Estimates from a network trained on simulations for real and hypothetical materials (not simulated directly).

With ML-r2SCAN with HSE06's shift, we obtain for amorphous Ta36Ti34Zr27Ge3 oxide (remark: a learned potential made the glass; this method failed a lab check) an estimated Tauc gap of 4.35 eV.